Estimates from a network trained on simulations for possibly hypothetical materials.

ML-r²SCAN run on ethylene glycol (C₂H₆O₂), T = 300 K finished: lattice thermal conductivity κl in the absence of isotopic disorder = 2.09 W/m-K
ML-r2SCAN+rVV10 run on Ba6SeS5 (C2/m), at 300 K finished: lattice thermal conductivity κl in the absence of isotopic disorder = 5.0 W/m-K
ML-r2SCAN+U run on V₂TiO₄ (#227), (331)-oriented surface finished: E_surf = 1.80 J m⁻²
ML-HSE06 with spin–orbit coupling run on AlSb/Al₀.₅Ga₀.₅As₀.₅₆₂₅Sb₀.₄₃₇₅ on GaSb(001) (remark: this method failed a lab check) finished: conduction band discontinuity ΔEc (positive if higher in Al₀.₅Ga₀.₅As₀.₅₆₂₅Sb₀.₄₃₇₅) = -0.46 eV